Surrogate-model predictions

With estimated HSE06, we obtain for the nearest-neighbour configuration of the H_i defect and the Au-on-Si substitution in zinc-blende SiGe (F-43m) (an ordered alloy) (remark: shallow levels aren't counted) a -1/-2 level, VBM-referenced of 0.82 eV.
Calculations on the Hf_In substitutional defect and As on the O sublattice on neighbouring sites in cubic In2O3 with ML-estimated HSE06 (remark: shallow levels aren't counted) yield a +4/+2 thermodynamic level (from VBM) of 1.17 eV.
With estimated HSE06, we obtain for B on Zr's site next to S on O's site in Hf0.5Zr0.5O2 in hafnia's polar orthorhombic form, with Hf and Zr in alternate (001) planes (remark: shallow levels aren't counted) a transition level above valence band (+1/-1) of 2.52 eV.
With ML-HSE06, we obtain for Mg on Ga's site next to Nb on Ga's site in 3C-GaP (remark: shallow levels aren't counted) a E(+1/0) − E_VBM of 0.89 eV.
Calculations on a nearest-neighbor pair of a Sn atom occupying a Si site and Sn substituting for Si in β-Si3N4 with ML-HSE06 (remark: shallow levels aren't counted) yield a transition level above valence band (0/-2) of 4.11 eV.
Calculations on In on W's site next to interstitial vanadium (V, which isn't a vacancy) in 2H-WS2 (P63/mmc) with ML-predicted HSE06 hybrid DFT (remark: shallow levels aren't counted) yield a transition level above valence band (0/-1) of 1.46 eV.
Calculations on interstitial H with the C_i defect as its nearest neighbour in corundum (Al2O3) with ML-predicted HSE06 (remark: shallow levels aren't counted) yield a +3/+2 level relative to the VBM of 2.09 eV.
Calculations on sodium on the magnesium site paired with substitutional niobium on the magnesium sublattice in rock-salt MgO with ML-estimated HSE06 (remark: shallow levels aren't counted) yield a (+2/+1) level measured from the valence band maximum of 2.95 eV.
With ML-estimated HSE06, we obtain for Se on N's site next to a vacancy of N in sinoite (Si2N2O) (remark: shallow levels aren't counted) a ε(+1/0) − E_V of 2.41 eV.
Calculations on a nearest-neighbor pair of an extra, interstitial oxygen atom and a lithium interstitial in baddeleyite-type HfO2 with ML-estimated HSE06 (remark: shallow levels aren't counted) yield a thermodynamic charge transition level (+2/+1) from the valence band of 0.6 eV.
With surrogate HSE06, we obtain for a chromium interstitial next to interstitial nickel in rutile GeO2 (remark: shallow levels aren't counted) a position of the +4/+3 level above the VBM of 1.21 eV.
With ML-estimated HSE06, we obtain for the As_Si-Pd_Si pair in silicon (remark: shallow levels aren't counted) a transition level above valence band (+1/0) of 0.55 eV.